bilayer Nb₂Te₃ / ML-r2SCAN+rVV10 (remark: this method failed a lab check) / work of separation: 0.37 J/m²
bilayer TiMoSe4 / ML-r2SCAN+rVV10 (remark: this method failed a lab check) / work of separation: 0.35 J/m²
bilayer Zr₅P₂Te₄ / ML-r2SCAN+rVV10 (remark: this method failed a lab check) / work of separation: 0.38 J/m²
bilayer Ta₂O₃ / ML-r2SCAN+rVV10 (remark: this method failed a lab check) / work of separation: 0.43 J/m²
bilayer Ni₂PTe₂ / ML-r2SCAN+rVV10 (remark: this method failed a lab check) / work of separation: 0.36 J/m²
bilayer KGe₃H₃O₃ / ML-r2SCAN+rVV10 (remark: this method failed a lab check) / work of separation: 0.29 J/m²
bilayer AuSe / ML-r2SCAN+rVV10 (remark: this method failed a lab check) / work of separation: 0.40 J/m²
bilayer InSb₂Te₄Cl / ML-r2SCAN+rVV10 (remark: this method failed a lab check) / work of separation: 0.30 J/m²
bilayer ThTeS₄ / ML-r2SCAN+rVV10 (remark: this method failed a lab check) / work of separation: 0.27 J/m²
bilayer GaSiTe₄ / ML-r2SCAN+rVV10 (remark: this method failed a lab check) / work of separation: 0.30 J/m²
bilayer CoS / ML-r2SCAN+rVV10 (remark: this method failed a lab check) / work of separation: 0.41 J/m²
bilayer YOBr / ML-r2SCAN+rVV10 (remark: this method failed a lab check) / work of separation: 0.24 J/m²
bilayer Ag2WSe4 / ML-r2SCAN+rVV10 (remark: this method failed a lab check) / work of separation: 0.27 J/m²
bilayer GaS₂Cl₂ / ML-r2SCAN+rVV10 (remark: this method failed a lab check) / work of separation: 0.20 J/m²
bilayer CrBr₃ / ML-r2SCAN+rVV10 (remark: this method failed a lab check) / work of separation: 0.20 J/m²
bilayer PtTeO₄ / ML-r2SCAN+rVV10 (remark: this method failed a lab check) / work of separation: 0.57 J/m²